- monoclinic MgBr2·6H2O (C2/m): an ML model of an optimally tuned hybrid with spin-orbit coupling estimated band gap 7.8 eV